{"compound": "Er3Si5/GaN(0001) interface", "method": "ML-r²SCAN", "interface energy E_int [J/m²]": 0.08}
{"compound": "ZrGe/InGaP2(001) interface", "method": "ML-r²SCAN", "interface energy E_int [J/m²]": 0.13}
{"compound": "Au on InGaP2(110)", "method": "ML-r²SCAN", "interface energy E_int [J/m²]": 0.48}
{"compound": "ScAu/Ge(001) interface", "method": "ML-r²SCAN", "interface energy E_int [J/m²]": 0.16}